{"compound": "yttrium osmium germanide YOsGe", "space_group": "P-62m, #189", "system": "(11-21) face", "method": "ML-r²SCAN", "surface formation energy [J/m2]": 1.7}
{"compound": "SrLaZnBi2", "space_group": "Cmc21", "system": "La and Sr on each other's sites, charge: 0", "method": "ML-r²SCAN+rVV10", "formation energy of a close antisite pair [eV]": 0.1}
{"compound": "cobalt tantalum sulfide CoTaS4", "space_group": "Cm, #8", "method": "ML-GW (G0W0@r²SCAN)", "estimated band gap [eV]": 0.7}
{"compound": "LiCd2AlSe4", "space_group": "Pmn21", "method": "ML-r²SCAN", "formation energy per atom [eV atom⁻¹]": -1.0}
{"compound": "cadmium selenide CdSe", "space_group": "Pnma, #62", "method": "ML-r²SCAN+rVV10, without spin-orbit coupling, over all directions", "electron effective mass m* [m_e]": 0.14}
{"compound": "ceria (111) grown on zinc gallate (110)", "method": "ML-r²SCAN+rVV10 with HSE06 band edges", "band offset VBM(CeO2) − VBM(ZnGa2O4) [eV]": 0.2}
{"compound": "a-Co36Fe42Zr22", "method": "ML-r²SCAN", "remark": "a learned potential made the glass", "formation energy E_f [eV atom⁻¹]": 0.0}
{"compound": "tristrontium silicate (101) grown on lead zirconate (001)", "method": "ML-r²SCAN+rVV10 with HSE06 band edges", "band offset VBM(Sr3SiO5) − VBM(PbZrO3) [eV]": -0.4}
{"compound": "strontium vanadium tin oxide SrV2SnO8", "space_group": "C2/m, #12", "method": "ML-r²SCAN", "estimated band gap [eV]": 3.6}
{"compound": "cadmium zinc oxide CdZnO2", "space_group": "Pna2_1, #33", "system": "bromine substituting for oxygen (Br_O)", "method": "ML-HSE", "remark": "further charges may be stable", "donor level (0/+1) above E_v [eV]": 1.6}
{"compound": "yttrium copper oxide Y5Cu9O12", "space_group": "C2, #5", "system": "copper vacancy (V_Cu), defect formation energy minimized over growth conditions", "method": "ML-r²SCAN with HSE06 band edges", "remark": "further charges may be stable", "formation energy with the Fermi level at midgap [eV]": 0.3}
{"compound": "EuMoON2", "space_group": "P1, #1", "method": "ML-HSE", "estimated band gap [eV]": 0.1}
{"compound": "TaV2 on α-Ga2O3(0001)", "method": "ML-r²SCAN", "interfacial energy γ [J/m2]": -2.4}
{"compound": "Ta-Ni-Al compound TaNi4Al3", "space_group": "P4/mmm, #123", "method": "ML-r²SCAN+rVV10", "G [GPa]": 78}
{"compound": "beryllium/SiGe (001) contact", "method": "ML-r²SCAN with HSE06 band edges", "remark": "this method failed a lab check", "n-type SBH [eV]": 0.7}
{"compound": "germanium selenide (100)/BaPdS2 (010)", "method": "ML-r²SCAN+rVV10", "remark": "this method failed a lab check", "work of separation per unit area [J/m2]": 0.4}